Estimates, from a fitted model

For each compound: ML-estimated bulk modulus K [GPa]; ML-estimated volume per atom [Å³]; ML-estimated enthalpy of formation [eV/atom]; ML-estimated Young's modulus E [GPa]
GdPt2.1Pd0.9B0.44 is 173 16.47 -0.90 160
BaSr3B2H14 is 33.3 12.24 -0.53 49.2
As6C3CoH9 is 15.5 13.68 0.08 20.3
Ba3Nd2Zr2V2S15 is 48.4 23.5 -1.87 66
CaO2 (space group I4/mmm) is 104 12.08 -2.25 134
Na2InBrO3 is 46.6 16.71 -1.64 55
BPd3O3 is 129 11.77 -1.09 94
Ag9Pt is 119 16.74 -0.03 104
EuS3Ti is 67 20.7 -1.90 82
CuMnAl is 96 13.81 -0.19 154
Ca3TiSi4Zn3 is 70 20.1 -0.48 115
Pt2YZn is 140 17.96 -0.93 121
CaDy2Bi2O7 is 86 15.16 -2.66 108
CrRuCoCu is 197 12.33 0.05 247
Sn3As4 is 48.1 24.5 -0.10 75
Gd2TiAl2Ni3Mo is 105 16.93 -0.45 130
ZrI6 is 8.8 42.3 -0.79 15.6
Zr0.49Sc0.51F3.3 is 58 15.98 -4.12 105
CaFe2Bi2 is 52 22.3 -0.18 60
Tm2Ti2Pt3O10 is 183 11.76 -2.44 173
Cu4Ta2S9 is 28.6 21.1 -0.69 44.3
FeTe0.93S0.07 is 35.1 21.1 -0.16 53
Ce0.4La0.6 is 23.6 36.5 -0.05 33.9
Sr2NiBi is 36.3 30.4 -0.55 46.8